Calculated results with some random noise added

## hafnium silicate [I4₁/amd, No. 141], oxygen vacancy complexed with an yttrium substitutional on hafnium
approximate HSE results
(−/+) thermodynamic transition level above the valence band edge: 3.5 eV

## 3C-SiC [F-43m], N on C's site next to a vacancy of C
approximate HSE results
(2+/3+) thermodynamic transition level above the valence band edge: 1.85 eV

## diamond cubic Si [Fd-3m], Ga on Si's site next to Se on Si's site
approximate HSE results
(0/+) thermodynamic transition level above the valence band edge: 1.17 eV

## C [Fd-3m], N on C's site next to Si on C's site
approximate HSE results
(−/0) thermodynamic transition level above the valence band edge: 3.75 eV

## zinc-blende GaP [F-43m], Cd on Ga's site next to a vacancy of P
approximate HSE results
(−/0) thermodynamic transition level above the valence band edge: 1.83 eV

## cubic Y2O3 [Ia-3], interstitial O next to interstitial O
approximate HSE results
(0/+) thermodynamic transition level above the valence band edge: 1.08 eV

## hexagonal lanthanum oxide, lanthanum vacancy complexed with a nitrogen substitutional on oxygen
approximate HSE results
(+/2+) thermodynamic transition level above the valence band edge: 2.55 eV

## rutile GeO2 [P42/mnm], interstitial H next to interstitial H
approximate HSE results
remark: at or just beyond a band edge in HSE06
(0/2+) thermodynamic transition level above the valence band edge: 3.64 eV

## bixbyite indium oxide, nitrogen substitutional on oxygen complexed with a molybdenum substitutional on indium
approximate HSE results
(+/2+) thermodynamic transition level above the valence band edge: 2.72 eV

## monoclinic hafnium oxide, nitrogen substitutional on oxygen complexed with a fluorine substitutional on oxygen
approximate HSE results
(0/3+) thermodynamic transition level above the valence band edge: 2.24 eV

## IGZO [P2/m, No. 10], zinc–oxygen divacancy, an ordered alloy
approximate HSE results
remark: at or just beyond a band edge in HSE06
(2−/0) thermodynamic transition level above the valence band edge: 2.93 eV

## alpha-Al2O3 [R-3c], Y on Al's site next to Zn on Al's site
approximate HSE results
(−/0) thermodynamic transition level above the valence band edge: 0.63 eV

## wurtzite aluminum nitride, titanium substitutional on aluminum
approximate HSE results
(−/0) thermodynamic transition level above the valence band edge: 4.89 eV

## h-boron nitride [P6₃/mmc, No. 194], silicon substitutional on boron complexed with a carbon substitutional on nitrogen
approximate HSE results
(0/+) thermodynamic transition level above the valence band edge: 1.78 eV

## ordered Hf₀.₅Zr₀.₅O₂ [Pc, No. 7], lanthanum substitutional on zirconium complexed with a carbon substitutional on oxygen, an ordered alloy
approximate HSE results
(0/+) thermodynamic transition level above the valence band edge: 3.55 eV

## tetragonal tin monoxide, gallium substitutional on tin complexed with a gallium substitutional on tin
approximate HSE results
(2−/0) thermodynamic transition level above the valence band edge: 0.5 eV